Rough figures, taken from calculations and perturbed at random.

Method: approximate DFT (r2SCAN); property: unrelaxed work of separation; structure: Ga3Hf/SiO2 (remark: a learned potential made the glass); value: 0.5 J/m².
Applied to a defect pair of Ca replacing Zr and Ti replacing Zr in monoclinic zirconia (P21/c, No. 14) (remark: the host may rearrange around Ca_Zr–Ti_Zr(0); the host may rearrange around Ca_Zr(0)), approximate hybrid DFT (HSE06) gives the binding energy (positive if they attract) (Ca_Zr(0) + Ti_Zr(0) → Ca_Zr–Ti_Zr(0)) as 0.31 eV.
[approximate DFT (r2SCAN)] The free energy of segregation to grain boundaries for Ti with Cd in solid solution (900 K) is -0.35 eV.
Note that the approximate DFT (r2SCAN) segregation energy at the deepest site for Cu with Sb in solid solution (600 K) is about -1.17 eV.
What does approximate DFT (r2SCAN) give for the vacancy formation energy of vacancy-assisted diffusion of substitutional W on Au sites in fcc gold? 0.38 eV.
Modelling a defect pair of Li replacing Be and the H interstitial in bromellite (beryllium oxide) with approximate hybrid DFT (HSE06), one finds that the binding energy (positive if they attract) (between neutral defects) is about 6.50 eV.
Modelling the Al0.25Ga0.75As/GaAs(001) heterostructure with an interfacial As atom replaced by Se (2D concentration of 0.78×10¹⁴ atoms per cm²) with approximate DFT (r2SCAN), one finds that the segregation energy (from the interior of Al0.25Ga0.75As) is about 0.0 eV.
Entry for a defect pair of F replacing S and Re replacing Mo in 2H-molybdenum disulfide (P63/mmc, No. 194): approximate hybrid DFT (HSE06) transition level above valence band (+1/0) = about 0.1 eV.
